Values estimated by a neural network for possibly hypothetical materials (not calculations).

ML-r2SCAN+rVV10 predicts that a Mo(110) [Im-3m]/Y2C(0001) [R-3m] junction has a contact potential difference of 0.68 eV. ML-r2SCAN+rVV10 predicts that a Ti2GaN(0001) [P63/mmc]/Ru(0001) [P63/mmc] junction, lattice match 4 has a contact potential difference of -0.22 eV. ML-r2SCAN+rVV10 gives a Ni(110) [Fm-3m]/In(110) [I4/mmm] junction, lattice match 2 a contact potential difference of 0.33 eV. ML-r2SCAN+rVV10 gives a Ru2B3(10-11) [P63/mmc]/NbN(10-10) [P-6m2] junction a contact potential difference of -0.64 eV.